| Formula | Symmetry | Case | Functional | Work function Φ [eV] |
|---|---|---|---|---|
| Al1 Cu1 Hf1 Ru1 | F-43m | (110) slab | ML-r²SCAN | 4.31 |
| La2 Pt1 Rh1 | Fm-3m | (210) slab | ML-r²SCAN | 2.75 |